Surrogate-model predictions

monoclinic hafnia, P-on-Hf substitution adjacent to a Ca-on-Hf substitution (P_{Hf}–Ca_{Hf}); ML-predicted DFT-HSE06; binding energy (positive if they attract) (between neutral defects) 3.81 eV